## Mg2Hf7O16 (R-3), Nb on Hf's site, in the growth that favours it most
ML-r2SCAN with HSE06 band edges results
remark: further charges may be stable
formation energy with Fermi level in mid gap: 0.35 eV

## BaSiF6 (R-3m), Al on Si's site, in the growth that favours it most
ML-r2SCAN with HSE06 band edges results
remark: further charges may be stable
formation energy with Fermi level in mid gap: -1.67 eV

## Na$_3$TeF (Pm$\bar{3}$m, no. 221), Cl interstitial
an ML model of the study of a defect (r2SCAN+rVV10, against HSE06's band edges) results
remark: further charges may be stable
defect's formation energy in mid-gap, under the growth that favours it: 2.52 eV

## La2Mg2TiSn2O10 (Fd-3m), Rh on Sn's site, in the growth that favours it most
ML-r2SCAN with HSE06 band edges results
remark: further charges may be stable
formation energy with Fermi level in mid gap: 0.81 eV

## SiS$_2$ (I$\bar{4}$2d, no. 122), Mo substitutional on Si
an ML model of the study of a defect (r2SCAN, against HSE06's band edges) results
remark: further charges may be stable
defect's formation energy in mid-gap, under the growth that favours it: 2.10 eV

## SnS$_2$ (P6$_3$mc, no. 186), Sb substitutional on Sn
an ML model of the study of a defect (r2SCAN+rVV10, against HSE06's band edges) results
remark: further charges may be stable
defect's formation energy in mid-gap, under the growth that favours it: 0.16 eV

## K3LaP2S8 (P21/c), S on K's site, in the growth that favours it most
ML-r2SCAN+rVV10 with HSE06 band edges results
remark: further charges may be stable
formation energy with Fermi level in mid gap: 0.95 eV

## As$_4$S$_4$ (P2$_1$/c, no. 14), H interstitial
an ML model of the study of a defect (r2SCAN+rVV10, against HSE06's band edges) results
remark: further charges may be stable
defect's formation energy in mid-gap, under the growth that favours it: 1.54 eV

## BaSrGa$_4$O$_8$ (Imm2, no. 44), Mg substitutional on Ba, in the growth that favours it most
ML-r2SCAN with HSE06 band edges results
remark: further charges may be stable
formation energy with Fermi level in mid gap: 1.89 eV

## Sc$_3$Ag$_3$Sb$_4$ (I$\bar{4}$3d, no. 220), Zr substitutional on Sc, in the growth that favours it most
ML-r2SCAN with HSE06 band edges results
remark: further charges may be stable
formation energy with Fermi level in mid gap: 0.71 eV

## GaVO$_4$ (I$\bar{4}$, no. 82), Mo substitutional on vanadium, in the growth that favours it most
ML-r2SCAN with HSE06 band edges results
remark: further charges may be stable
formation energy with Fermi level in mid gap: 0.11 eV

## LiIn$_5$WS$_{10}$ (C2/c, no. 15), W vacancy defect, in the growth that favours it most
ML-r2SCAN+rVV10 with HSE06 band edges results
remark: further charges may be stable
formation energy with Fermi level in mid gap: 1.61 eV

## ZnP3Cl2 (P2), Si on P's site
an ML model of the study of a defect (r2SCAN+rVV10, against HSE06's band edges) results
remark: further charges may be stable
defect's formation energy in mid-gap, under the growth that favours it: 1.75 eV

## wurtzite-derived Mg$_2$PN$_3$, Pd substitutional on P
an ML model of the study of a defect (r2SCAN, against HSE06's band edges, with one trapped carrier's self-interaction removed) results
remark: further charges may be stable
defect's formation energy in mid-gap, under the growth that favours it: 5.28 eV

## Mg4Sb2O11 (P-1), interstitial O, in the growth that favours it most
ML-r2SCAN with HSE06 band edges results
remark: further charges may be stable
formation energy with Fermi level in mid gap: 1.58 eV

## SiC (P6$_3$mc, no. 186), Mn substitutional on Si, in the growth that favours it most
ML-r2SCAN with HSE06 band edges results
remark: further charges may be stable
formation energy with Fermi level in mid gap: 2.42 eV

## K$_5$(O$_2$)Br$_3$ (P4/mmm, no. 123), S substitutional on Br, in the growth that favours it most
ML-r2SCAN with HSE06 band edges results
remark: further charges may be stable
formation energy with Fermi level in mid gap: 0.47 eV

## Mg$_{18}$GeSe$_6$S$_{13}$ (R3, no. 146), O substitutional on S
an ML model of the study of a defect (r2SCAN+rVV10, against HSE06's band edges, with one trapped carrier's self-interaction removed) results
remark: further charges may be stable
defect's formation energy in mid-gap, under the growth that favours it: 1.16 eV

## B$_{10}$O$_9$N$_4$ (P$\bar{6}$2m, no. 189), N interstitial, in the growth that favours it most
ML-r2SCAN+rVV10 with HSE06 band edges results
remark: further charges may be stable
formation energy with Fermi level in mid gap: 4.16 eV

## KTi3NbO9 (Pmn21), interstitial O, in the growth that favours it most
ML-r2SCAN with HSE06 band edges results
remark: further charges may be stable
formation energy with Fermi level in mid gap: 1.96 eV

## As$_2$O$_3$ (P2$_1$, no. 4), H interstitial
an ML model of the study of a defect (r2SCAN+rVV10, against HSE06's band edges, with one trapped carrier's self-interaction removed) results
remark: further charges may be stable
defect's formation energy in mid-gap, under the growth that favours it: 1.37 eV

## chalcopyrite CdSiSb$_2$, Hf substitutional on Cd, in the growth that favours it most
ML-r2SCAN+rVV10 with HSE06 band edges results
remark: further charges may be stable
formation energy with Fermi level in mid gap: 2.65 eV

## FeSbSe (P21/c), I on Se's site, in the growth that favours it most
ML-r2SCAN with HSE06 band edges results
remark: further charges may be stable
formation energy with Fermi level in mid gap: 1.94 eV

## ZnP$_2$S$_6$ (C2/c, no. 15), Al substitutional on Zn, in the growth that favours it most
ML-r2SCAN with HSE06 band edges results
remark: further charges may be stable
formation energy with Fermi level in mid gap: 0.94 eV

## BaP$_8$ (P$\bar{1}$, no. 2), C substitutional on P, in the growth that favours it most
ML-r2SCAN with HSE06 band edges results
remark: further charges may be stable
formation energy with Fermi level in mid gap: 1.66 eV

## ordered Zn$_{0.5}$Mg$_{0.5}$O (R$\bar{3}$m, no. 166), Mg vacancy defect, in the growth that favours it most
ML-r2SCAN with HSE06 band edges results
remark: further charges may be stable
formation energy with Fermi level in mid gap: 1.31 eV

## Mg$_2$PSe (R3m, no. 160), Mg interstitial, in the growth that favours it most
ML-r2SCAN+rVV10 with HSE06 band edges results
remark: further charges may be stable
formation energy with Fermi level in mid gap: 1.52 eV

## ordered W$_{0.5}$Mo$_{0.5}$S$_2$ (Cmm2, no. 35), Cl substitutional on S, in the growth that favours it most
ML-r2SCAN+rVV10 with HSE06 band edges results
remark: further charges may be stable
formation energy with Fermi level in mid gap: 1.19 eV

## Zn7Sn8HgAs8P8 (Cc), Zn vacancy, in the growth that favours it most
ML-r2SCAN with HSE06 band edges results
remark: further charges may be stable
formation energy with Fermi level in mid gap: 1.61 eV

## NiZrWN$_4$ (P4$_1$22, no. 91), W interstitial, in the growth that favours it most
ML-r2SCAN with HSE06 band edges results
remark: further charges may be stable
formation energy with Fermi level in mid gap: 2.80 eV

## MgP$_2$ (P4$_3$2$_1$2, no. 96), As substitutional on P, in the growth that favours it most
ML-r2SCAN with HSE06 band edges results
remark: further charges may be stable
formation energy with Fermi level in mid gap: 0.14 eV